Task: estimate the ML-r2SCAN with HSE06's shift result for Zr0.59Hf0.32Sr0.09O1.91 glass (remark: a learned potential made the glass; this method failed a lab check).
Answer: predicted Tauc gap 5.22 eV